## monoclinic MgZr₂Ru in Pm
ML-r2SCAN results
reflectance at 450 nm: 52 %